According to ML-r2SCAN+rVV10, amorphous B2O3-HfO2-ZrO2-Sc2O3 (31.9 mol% HfO2, 29.2 mol% ZrO2 and 4.9 mol% Sc2O3, balance B2O3) (remark: a learned potential made the glass) has a formation energy E_f of -3.18 eV/atom.

According to ML-r2SCAN+rVV10, Co4AlS8 [F-43m] has a predicted Eg of 0.00 eV.

At the ML-r2SCAN with HSE06's shift level, amorphous Si0.65Ba0.35OxNy (N/(N+O) = 0.95) (remark: a learned potential made the glass; this method failed a lab check) shows a predicted Tauc-plot optical bandgap of 3.49 eV.

According to ML-DFT (r2SCAN), the amorphous SiO2/HfO2 interface modified by an oxide layer of 75 at.% Eu and 25 at.% P on a cation basis (remark: a learned potential made the glass; this method failed a lab check; the HfO2 is largely crystalline) has a Vth shift of -0.417 V.